Within ML-r²SCAN with spin–orbit coupling, Cs6K2NaLi3Bi4 (R-3) is found to have a SOC-induced valence-band spin splitting of 0.00 meV.

LiBiIn$_{4}$Al$_{4}$F$_{30}$ (No. 2) was studied in ML-r²SCAN with spin–orbit coupling, where its SOC-induced valence-band spin splitting equals 0.00 meV.